Within ML-r²SCAN+rVV10 with HSE06 band edges, BaTe(100) on top of CdGeAs₂(101), lattice match 2 is found to have a valence offset (film less substrate) of -0.5 eV.

the NaGaGe (011) surface (Pbca) was studied in ML-r2SCAN meta-GGA, where its surface energy equals 0.6 J/m2.

a-Zn₀.₈Hf₀.₀₉In₀.₀₈Sn₀.₀₃Ox was studied in ML-r²SCAN+rVV10 (remark: a learned potential made the glass), where its formation energy equals -1.8 eV/atom.

Within ML-r2SCAN meta-GGA, MgCoGa₄ (Pmma) is found to have a shear modulus of 51 GPa.

Within ML-r2SCAN meta-GGA, Y₃WO₆(BO₃) (P6₃) is found to have an electron effective mass of 3 m_e.

amorphous Si87Ti8Al5 oxide was studied in ML-r²SCAN+rVV10 (remark: a learned potential made the glass), where its density equals 2.3 g/cm³.

The (10-11) surface of Ti (P63/mmc) was studied in an ML model of the study of adsorption in HSE06+D4 (starting from r²SCAN+rVV10's structures), where its adsorption energy of O by HSE06+D4 equals -3.9 eV.

the InₓAl₁₋ₓN (x = 0.25)–In₀.₀₆₂₅Al₀.₆₈₇₅Ga₀.₂₅N heterointerface, pseudomorphic on GaN(10−10) was studied in ML-HSE06 + SOC (remark: this method failed a lab check), where its electron barrier from the first layer into the second equals 0.5 eV.

KNaAl₂O₄ (P4₁2₁2) was studied in ML-HSE06 hybrid DFT, where its electronic permittivity equals 2.5.

Mn as a dilute alloying solute in Au (Fm-3m) was studied in ML-r2SCAN meta-GGA, where its heat of solution from its element equals -0.9 eV.

Within ML-r²SCAN+rVV10, a-O₀.₆₅H₀.₃₅ (1.638 g/cm3) (remark: a learned potential made the glass) is found to have a Young's modulus of 40 GPa.

Within ML-r²SCAN+rVV10, BaCu₂SnS₄ (Ama2) (at 300 K) is found to have an isotopically pure lattice thermal conductivity of 1.9 W/(m K).

Within ML-r²SCAN+rVV10, the BaSe (110) surface (F-43m) is found to have an ionization potential of 4.5 eV.

YPt2 on β-Ga2O3(001) was studied in ML-r2SCAN meta-GGA, where its interface energy equals -1.0 J/m².

Within ML-r2SCAN meta-GGA, amorphous Si78La14Sc8 oxynitride with 26% N (remark: a learned potential made the glass) is found to have a formation energy of -2.5 eV/atom.

Li₄TlZn₂HO₆ (P2₁/c) was studied in ML-evGW0, where its estimated band gap equals 3.8 eV.

Rb₃Ta₅O₁₄ (P2₁/m) was studied in ML-r2SCAN meta-GGA, where its electronic permittivity equals 3.9.

Within ML-r²SCAN+rVV10, amorphous Al41Mg34Si25 oxide (remark: a learned potential made the glass) is found to have a formation energy of -3.1 eV/atom.

the YCrInGe₂Rh₄ (010) surface (P-1) was studied in ML-RPBE, where its adsorption energy of O by RPBE equals -0.7 eV.

Within an ML model of a learned potential, amorphous Si79Al9Ti7Ta5 oxide is found to have a density of 2.5 g/cm³.

The (01-11) surface of SrNd2Cr3O9 (P3c1) was studied in ML-r2SCAN meta-GGA, where its work function equals 4.1 eV.

a-Zn₀.₅₄Si₀.₃₃B₀.₁₃O₁.₄ was studied in ML-r2SCAN meta-GGA (remark: a learned potential made the glass), where its static dielectric constant equals 8.

Within ML-r²SCAN+U, BaDy₂O₄ (Pnma) (remark: without LO-TO splitting) is found to have a highest zone-center phonon of 581 cm-1.

Within ML-r2SCAN meta-GGA, amorphous Si56Ge25Nb19 oxide (remark: a learned potential made the glass) is found to have a static dielectric constant of 5.7.

amorphous Si12Ga7Te67Ge14 was studied in ML-r²SCAN+D3 (remark: a learned potential made the glass), where its estimated gap without tail states equals 1.0 eV.

Pb₂BiAlS₅ (Cmc2₁) was studied in ML-r2SCAN meta-GGA, where its shear modulus equals 16 GPa.

Within ML-r2SCAN meta-GGA, a-SiO₂ with a La₃Ti metal gate (remark: a learned potential made the glass; this method failed a lab check) is found to have an effective work function of 3.1 eV.

Within ML-r2SCAN meta-GGA, Li₄Cd₁₀GeSe₁₂S₂ (Pnma) is found to have an electronic permittivity of 5.7.

Within ML-r2SCAN meta-GGA, PdBi₃VO₈ (Cmcm) is found to have a formation energy of -1.5 eV/atom.

Within ML-r2SCAN meta-GGA, LiTa6VAg3O18 (P-1) (remark: without LO-TO splitting) is found to have a highest zone-center phonon of 881 cm-1.

Hf₂In₆Pd (R-3m) was studied in ML-r2SCAN meta-GGA, where its bulk modulus equals 86 GPa.